# Neural-network predictions for real and hypothetical materials (not calculations)

## PtGa2 on 4H-SiC(000-1)
ML-r2SCAN results
interfacial energy: 1.59 J m⁻²

## RhSi/O-terminated diamond(111) stack
ML-r2SCAN results
interfacial energy: -3.63 J m⁻²

## ZrGa2 on AlAs(001)
ML-r2SCAN results
interfacial energy: 0.77 J m⁻²

## Cr3Si/GaSb(100) stack
ML-r2SCAN results
interfacial energy: 2.03 J m⁻²

## VPt3 on SiGe(001)
ML-r2SCAN results
interfacial energy: -0.59 J m⁻²

## PtSn4/Si(111) stack
ML-r2SCAN results
interfacial energy: 0.58 J m⁻²

## Li on AlN(000-1)
ML-r2SCAN results
interfacial energy: 1.16 J m⁻²

## Sb/H-terminated diamond(111) stack
ML-r2SCAN results
interfacial energy: -0.58 J m⁻²

## HfGe2 on GaP(001)
ML-r2SCAN results
interfacial energy: 0.28 J m⁻²

## ScSe/InGaP2(110) stack
ML-r2SCAN results
interfacial energy: 0.01 J m⁻²

## IrSn/BAs(110) stack
ML-r2SCAN results
interfacial energy: 1.12 J m⁻²

## Fe3Si/Si(100) stack, with interfacial Sn
ML-r2SCAN results
interfacial energy: 2.12 J m⁻²

## V2C/ZnS(110) stack
ML-r2SCAN results
interfacial energy: 1.36 J m⁻²

## MnAs/BP(110) stack
ML-r2SCAN results
interfacial energy: 2.67 J m⁻²

## LaTe/β-Ga2O3(100) stack
ML-r2SCAN results
interfacial energy: -2.46 J m⁻²

## NbO/CdS(0001) stack
ML-r2SCAN results
interfacial energy: -1.20 J m⁻²

## Zr5Si3/N-terminated diamond(100) stack
ML-r2SCAN results
interfacial energy: 2.04 J m⁻²

## YCu5/N-terminated diamond(100) stack
ML-r2SCAN results
interfacial energy: 2.15 J m⁻²

## TaIr3 on AlN(10-10)
ML-r2SCAN results
interfacial energy: 2.91 J m⁻²

## VPt/ZnSe(110) stack
ML-r2SCAN results
interfacial energy: 1.25 J m⁻²

## BeCu/CdS(10-10) stack
ML-r2SCAN results
interfacial energy: 0.74 J m⁻²

## ZrGe2/AlN(000-1) stack
ML-r2SCAN results
interfacial energy: 1.79 J m⁻²

## HfGe2/InGaP2(110) stack
ML-r2SCAN results
interfacial energy: 0.38 J m⁻²

## TaAl3 on Cd2SeTe(001)
ML-r2SCAN results
interfacial energy: 1.06 J m⁻²